Rough figures, taken from calculations and perturbed at random.

The value we adopt for the approximate r²SCAN+rVV10 with HSE06 band edges conduction-band offset (phosphorene minus antimonene) of a phosphorene/antimonene heterobilayer is -0.4 eV.
Checked the approximate r²SCAN+rVV10 with HSE06 band edges conduction-band offset (PbI2 minus Mo0.75W0.25S2) for a PbI2/MoxW1−xS2 (x = 0.75) heterobilayer and got -0.6 eV.
Using approximate r²SCAN+rVV10 with HSE06 band edges, we find that the conduction-band offset (BiOCl minus HgI2) for a BiOCl/HgI2 heterobilayer is about -1.3 eV.
For the conduction-band offset (antimonene minus BiClTe) of an antimonene/BiClTe heterobilayer, approximate r²SCAN+rVV10 with HSE06 band edges yields about 0.67 eV.
The predicted conduction-band offset (WTeS minus HgI2) for a WTeS/HgI2 heterobilayer, using approximate r²SCAN+rVV10 with HSE06 band edges, is about -0.24 eV.
The approximate r²SCAN+rVV10 with HSE06 band edges conduction-band offset (MoTe2 minus WSe2) for a MoTe2/WSe2 heterobilayer is -0.88 eV.
Going by approximate r²SCAN+rVV10 with HSE06 band edges, the conduction-band offset (ZrSe2 minus HfNBr) for a ZrSe2/HfNBr heterobilayer should be about -0.6 eV.
The approximate r²SCAN+rVV10 with HSE06 band edges prediction for the conduction-band offset (InOBr minus SnSe2) of an InOBr/SnSe2 heterobilayer is about 1.11 eV.
Going by approximate r²SCAN+rVV10 with HSE06 band edges, the conduction-band offset (PtSTe minus In2Se3-oct) for PtSTe on In2Se3-oct (remark: unreliable, as it has next to no gap) should be about 1.33 eV.
Q: What is the approximate r²SCAN+rVV10 with HSE06 band edges conduction-band offset (Sb2Te3 minus WSSe) for Sb2Te3 on WSSe? A: about -1.08 eV.
The entry for a WS2/ZrSe3 heterobilayer records the approximate r²SCAN+rVV10 with HSE06 band edges conduction-band offset (WS2 minus ZrSe3) as 0.45 eV.
